an ML model of the study of adsorption in HSE06 (starting from r2SCAN's structures) gives the (0001) face of La3MoC3 (space group #176) an adsorption energy of F by HSE06 of -2.95 eV.
ML-RPBE gives the (103) face of Pt8In2Bi (space group #123) an adsorption energy of S by RPBE of -1.43 eV.
an ML model of the study of adsorption in HSE06 (starting from r2SCAN+rVV10's structures) predicts that the (0001) surface of YbSi2 (space group P-3m1) has an adsorption energy of H by HSE06 of -0.42 eV.
ML-RPBE gives the (12-38) face of CaCdSe2 (space group #166) an adsorption energy of CO by RPBE of -0.22 eV.
ML-r2SCAN gives the (01-111) face of Ni3Ga2S2 (space group #166) an adsorption energy of COOH by r2SCAN of -0.96 eV.
ML-RPBE predicts that the (30-1) face of RuCoSi2 (space group #4) has an adsorption energy of C by RPBE of 2.67 eV.
an ML model of the study of adsorption in HSE06 (starting from r2SCAN's structures) predicts that the (100) face of IrS2 (space group #136) has an adsorption energy of H by HSE06 of -0.78 eV.
ML-BEEF-vdW, on RPBE's structures gives the (100) face of RuIr5Ga4 (space group #123) an adsorption energy of H by BEEF-vdW of -0.51 eV.
an ML model of the study of adsorption in HSE06 (starting from r2SCAN+rVV10's structures) gives the (151) surface of Hf3Co2Ge3 (space group Cmcm) an adsorption energy of O by HSE06 of -2.33 eV.
ML-r2SCAN predicts that the (110) surface of TePt2Al3 (space group C2/m) has an adsorption energy of H by r2SCAN of -0.33 eV.
ML-RPBE gives the (001) face of LaNi5Zn7 (space group #44) an adsorption energy of S by RPBE of -2.15 eV.
an ML model of the study of adsorption in HSE06 (starting from r2SCAN's structures) gives the (010) surface of Sc2P3C (space group Cmcm) an adsorption energy of NH3 by HSE06 of -0.87 eV.
an ML model of the study of adsorption in HSE06+D4 (starting from r2SCAN's structures) predicts that the (0001) face of TiPt9In4 (space group #194) has an adsorption energy of S by HSE06+D4 of -1.34 eV.
an ML model of the study of adsorption in HSE06 (starting from r2SCAN's structures) predicts that the (101) surface of PdPt3In4 (space group Pm) has an adsorption energy of CO by HSE06 of -1.10 eV.
an ML model of the study of adsorption in HSE06+D4 (starting from r2SCAN's structures) predicts that the (112) surface of Sc4ZrIn3 (space group I4/mmm) has an adsorption energy of H by HSE06+D4 of -1.39 eV.
an ML model of the study of adsorption in HSE06+D4 (starting from r2SCAN's structures) predicts that the (11-2) face of RhAg5 (space group #12) has an adsorption energy of OH by HSE06+D4 of 0.27 eV.
an ML model of the study of adsorption in HSE06 (starting from r2SCAN+rVV10's structures) predicts that the (01-12) face of CaHfO3 (space group #148) has an adsorption energy of H by HSE06 of 1.13 eV.
ML-r2SCAN gives the (20-1) surface of Ba2La2AlPt16Rh2 (space group C2/m) an adsorption energy of C by r2SCAN of 1.98 eV.
ML-RPBE gives the (010) face of α-BiTaO4 an adsorption energy of H by RPBE of 0.59 eV.
an ML model of the study of adsorption in HSE06 (starting from r2SCAN's structures) predicts that the (010) face of LaNiSn2 (space group #65) has an adsorption energy of CO by HSE06 of -1.20 eV.
ML-RPBE predicts that the (100) face of Ca2NiB10 (space group #55) has an adsorption energy of N by RPBE of -0.80 eV.
an ML model of the study of adsorption in HSE06 (starting from r2SCAN+rVV10's structures) predicts that the (100) face of Sr3AlSb3 (space group #62) has an adsorption energy of O by HSE06 of 0.01 eV.
ML-RPBE predicts that the (10-11) face of Eu3Co11B4 (space group #191) has an adsorption energy of N by RPBE of -0.94 eV.
ML-r2SCAN predicts that the (100) face of Ga2Ni17PPt26 (space group #119) has an adsorption energy of O by r2SCAN of 0.23 eV.